Estimated by a model fitted to DFT

With ML-predicted r²SCAN+rVV10, we obtain for cubic NaBr(100) with a cubic ZrB12(100) overlayer (remark: this method failed a lab check: work of separation) an interface separation energy of 0.43 J/m^2.
Calculations on cubic YPt2(111) with a cubic HoS(100) overlayer with ML-predicted r²SCAN+rVV10 yield an interface separation energy of 2.17 J/m^2.